{"formula": "Hf₃O₃N₂", "sg": "Cmc2₁", "xc": "ML-DFT-r2SCAN", "m_h [m_0]": 1.85}
{"formula": "B13H11Br2TaO", "sg": "P-1", "xc": "ML-r2SCAN+rVV10", "m_h [m_0]": 11.4}
{"formula": "Ge15H15PO2", "sg": "P-1", "xc": "ML-r2SCAN+rVV10", "m_h [m_0]": 1.47}
{"formula": "B₃₀H₃₆I₄Mn₂Ni₆", "sg": "P1̄", "xc": "ML-r2SCAN+rVV10", "m_h [m_0]": 9.2}
{"formula": "TlAsS₂", "sg": "P2₁/c", "xc": "ML-r2SCAN+rVV10", "m_h [m_0]": 1.12}
{"formula": "HgH₅C₆SN₅O", "sg": "C2/c", "xc": "ML-r2SCAN+rVV10", "m_h [m_0]": 3.3}
{"formula": "La₂GaBiO₆", "sg": "P2₁/c", "xc": "ML-r2SCAN, averaged at 300 K, over all directions", "mean hole effective mass m_h* [m_0]": 1.21}
{"formula": "Pr₄Ga₃Sb₉S₂₄", "sg": "Cm", "xc": "ML-DFT-r2SCAN", "m_h [m_0]": 2.57}
{"formula": "K3LuGe2O7", "sg": "I-4", "xc": "ML-DFT-r2SCAN", "m_h [m_0]": 8.8}
{"formula": "PdIn₁₅Se₁₆S₈", "sg": "P1", "xc": "ML-r2SCAN+rVV10", "m_h [m_0]": 5.3}
{"formula": "Mn₃NbNi₁₂Ge₃P₆O₄₀", "sg": "P2₁", "xc": "ML-r2SCAN+U", "m_h [m_0]": 20.2}
{"formula": "LiHoCdP₂", "sg": "P3m1", "xc": "ML-r2SCAN, averaged at 300 K, over all directions", "mean hole effective mass m_h* [m_0]": 0.36}